According to ML-r2SCAN+rVV10, a-As7Sb32Te61 (at.%) (remark: a learned potential made the glass) has a formation energy E_f of 0.02 eV per atom.
At the ML-r²SCAN level, the (1-13) surface of La4Cu6MnS10 (space group P-1) (from the bulk band edges) shows an ionization potential of 4.79 eV.
At the ML-r²SCAN level, Na3NpO4 (space group #31) shows an effective mass (holes) of 14.9 mₑ.
According to ML-r2SCAN+rVV10, a-(La2O3)0.389(HfO2)0.5(ZrO2)0.111 (remark: a learned potential made the glass) has a formation energy E_f of -3.76 eV per atom.
According to ML-r²SCAN, amorphous Si71La15B14 oxide (remark: a learned potential made the glass) has a static relative permittivity of 6.16.
At the ML-DD-RSH-CAM level, N substituting for O in Sr9La6Mn5O28 (space group #146) (remark: further charges may be stable) shows a charge-state transition level (0/1+) referenced to the VBM of 2.20 eV.
According to ML-HSE06 + spin-orbit coupling, an InxGa1−xSb (x = 0.25)/AlxGa1−xSb (x = 0.125) heterostructure, strained to InP (110) (remark: this method failed a lab check) has a valence band offset of In0.25Ga0.75Sb with respect to Al0.125Ga0.875Sb of 0.17 eV.
According to ML-r2SCAN+rVV10 with HSE06 band edges, the Ag(111)/ML WSSe (Se side down) junction (remark: this method failed a lab check) has an electron injection barrier of 0.70 eV.
At the ML-r2SCAN+rVV10 level, the Al(111)/NiSi(011) interface (remark: this method failed a lab check) shows a separation work of 2.27 J m-2.
According to ML-r2SCAN+rVV10 with HSE06 band edges, R-3m Ba3Nb2O8(01-12) on R-3c Al2O3(01-12), fit 2 has a valence band offset of Ba3Nb2O8 with respect to Al2O3 of -0.09 eV.
At the ML-r2SCAN+U level, Ba7CuNb16O48 (space group #6) shows an effective mass (holes) of 11.1 mₑ.
According to ML-r2SCAN+rVV10 with HSE06 band edges, interstitial Te in Mg2Zn4CdHgTe8 (space group R3) (in the growth that favours it most) (remark: further charges may be stable) has an E_form (E_F at midgap) of 1.90 eV.